Machine-learning estimates, not calculations

| Compound | Symmetry | System | Theory | Remark | Result |
|---|---|---|---|---|---|
| CuAu-I ordered InGaAs2 | P-4m2 | B on In's site next to Na on In's site, an ordered alloy | ML-hybrid DFT (HSE06) | - | Eb for (B_In-Na_In)^{2-} from B_In^{0} + Na_In^{2-} (positive = bound) 0.17 eV |
| HfZrO4 | Pc | chromium-nitrogen pair (Cr_i–N_i), long-range-ordered alloy | ML-estimated hybrid DFT (HSE06) | - | Eb for (Cr_i-N_i)^{2+} from Cr_i^{2+} + N_i^{0} (positive = bound) 1.04 eV |
| rhombohedral LaAlO3 | R-3c | gallium-vacancy pair (Ga_La–Va_Al) | estimated hybrid DFT (HSE06) | shallow levels aren't counted | E(0/-) - E_VBM 1.13 eV |
| beta-Ga2O3 | - | tin-copper pair (Sn_Ga–Cu_i) | estimated hybrid DFT (HSE06) | shallow levels aren't counted | E(3+/2+) - E_VBM 1.44 eV |